Values estimated by a neural network for real and hypothetical materials (not first-principles results)

With ML-r2SCAN meta-GGA, we obtain for BaNb2WO6 (P-62m) an electron effective mass of 2.02 m_0.

With ML-r2SCAN+rVV10, we obtain for tetragonal SrGeF4 (P4/nmm, no. 129) an electron effective mass of 0.78 m_0.

Calculations on trigonal Au3Cr7O12 (P-31m, no. 162) with ML-r2SCAN+U yield an electron effective mass of 1.83 m_0.

Calculations on monoclinic Te11H12O3 (P2_1, no. 4) with ML-r2SCAN+rVV10 yield an electron effective mass of 0.77 m_0.

Calculations on monoclinic Mg2Sc8Al3Rh9O32 (C2, no. 5) with ML-r2SCAN meta-GGA yield an electron effective mass of 2.07 m_0.

Calculations on orthorhombic AgAlZrS4 (Imma, no. 74) with ML-r2SCAN meta-GGA yield an electron effective mass of 0.36 m_0.

With ML-r2SCAN+U, we obtain for monoclinic MnCrSnF11 (C2/c, no. 15) an electron effective mass of 6.7 m_0.

With ML-r2SCAN+U, we obtain for monoclinic ZnF2 (C2/m, no. 12) an electron effective mass of 0.46 m_0.

Calculations on La6IrO12 (R-3) with ML-r2SCAN+rVV10 yield an electron effective mass of 15.1 m_0.

Calculations on tetragonal C22H8F8I4 (I-42d, no. 122) with ML-r2SCAN meta-GGA yield an electron effective mass of 3.5 m_0.

Calculations on HfZr2N4 (R-3m) with ML-r2SCAN meta-GGA yield an electron effective mass of 0.57 m_0.

Calculations on monoclinic CaGaFe3O7 (C2, no. 5) (carriers: electrons) with ML-HSE06 with spin-orbit coupling where it matters, over all directions yield an electron effective mass of 6.5 m_0.